hexagonal SrPb3O4 (P-62c), (10-10) slab; ML-DFT-r2SCAN; VBM depth below vacuum: 5.03 eV
triclinic Sr6Ni2Pd6Pb3W (P1); ML-DFT-r2SCAN; elastic shear modulus: 22.6 GPa
1L PtTe2/HfTe2; ML-r2SCAN+rVV10; unrelaxed work of separation W_sep: 0.25 J m-2
monoclinic SnAl4Se7 (Pc), at 300 K; ML-r2SCAN+rVV10; isotopically pure lattice thermal conductivity: 1.18 W/m-K
melt-quenched amorphous Se-Y-Ga (27 at.% Y and 21 at.% Ga, balance Se); ML-r2SCAN+rVV10 (remark: a learned potential made the glass); modulus of elasticity in tension: 49.7 GPa
monoclinic AgSiTaO5 (C2/c); ML-DFT-HSE06; ε∞: 3.79
melt-quenched amorphous Si19.3Y15.4B3.9O49.1N12.3; ML-DFT-r2SCAN (remark: a learned potential made the glass); static dielectric constant: 10.7
melt-quenched amorphous hafnium zinc oxide (Hf0.57Zn0.43O1.57); ML-r2SCAN+rVV10 (remark: a learned potential made the glass); modulus of elasticity in tension: 125 GPa
triclinic BaSbBiNiO6 (P1); ML-r2SCAN+U and HSE06; static dielectric constant κ: 20.0
Na9TaAl3GaF24 (P1); ML-PBEsol+U (remark: without LO-TO splitting); highest Γ-point phonon frequency: 663 cm^-1
monoclinic SrTaF7 (P21/m), La dopant on a Sr site; ML-DFT-HSE06 (remark: further charges may be stable); charge-state transition level (+/0) referenced to the VBM: 6.69 eV
cubic CaCu5 (F-43m), neutral vacant Cu site, Cu-rich; ML-DFT-r2SCAN; formation energy: 0.71 eV
monoclinic YBeTaO5 (C2/c); ML-r2SCAN+U; elastic shear modulus: 77 GPa
zircon-type USiO4; ML-r2SCAN+U and HSE06; static dielectric constant κ: 12.9
trigonal CdBr2 (P-3m1); ML-r2SCAN+rVV10; effective mass of electrons: 0.31 mₑ
orthorhombic Ag2ZnGa (Imm2); ML-DFT-r2SCAN; formation energy: 0.02 eV/atom
monoclinic HgBe3Br8 (Cc), Hg-on-Br antisite defect, in the growth that favours it most; ML-r2SCAN with HSE06 band edges (remark: further charges may be stable); formation energy for EF in the middle of the band gap: 1.42 eV
melt-quenched amorphous Al-P-O (cation ratio Al:P = 84:16); ML-r2SCAN+rVV10 (remark: a learned potential made the glass); energy of formation from the elements: -3.07 eV/atom
orthorhombic Zr2PtIr (Amm2); ML-DFT-r2SCAN; formation energy: -1.07 eV/atom
monoclinic BaAgScSe3 (P21/m), Y dopant on a Ba site; ML-r2SCAN+rVV10 with HSE06 band edges (remark: further charges may be stable); charge-state transition level (+/0) referenced to the VBM: 1.41 eV
Ag5Te3As2Os3O23 (C2); ML-DFT-HSE06; ε∞: 5.05
ScW2N4 (Pnnm), (100) surface; ML-DFT-PBEsol; surface formation energy: 1.92 J m-2
Sr2GdBS5 (Cmc21); ML-r2SCAN+rVV10; hole effective mass: 1.31 mₑ
rhombohedral LiVF3 (R3c), (01-12) slab, from the bulk band edges; ML-DFT-HSE06; VBM depth below vacuum: 4.30 eV